# Neural-network predictions for known or invented materials (not simulated directly)

Ba3Bi(ScO3)3 in No. 43 was studied in ML-r2SCAN, where its second-order elastic constant C13 equals 68 GPa.
BaAu2Zn9 in R-3m was studied in ML-r2SCAN, where its second-order elastic constant C13 equals 49 GPa.